Neural-network predictions for known or invented materials

crystal; space group; theory; remark; result
amorphous La0.6Ba0.4O1.3 on GaN; -; ML-r²SCAN with hybrid band edges; "a learned potential made the glass; this method failed a lab check"; conduction-edge offset (insulator minus the semiconductor) 1.31 eV
(21-30) Au6Tl5 surface; P63/mcm; ML-r²SCAN; -; workfunction 3.95 eV